Surrogate-model predictions for real and hypothetical materials.

Calculations on a dilute Mn solute in Hf (P63/mmc) with ML-r²SCAN yield a solution energy referenced to the solute's elemental chemical potential of 0.4 eV.
Calculations on MgSiSbP (I212121) with ML-r²SCAN yield a high-frequency dielectric constant ε∞ (r2SCAN) of 10.
Calculations on Ca2GeSe3 (Immm) with ML-r2SCAN and r2SCAN+rVV10 yield a total (electronic + ionic) dielectric constant of 72.
Calculations on LaPdMgP2 (I-4m2) with ML-r²SCAN yield a B0 of 93 GPa.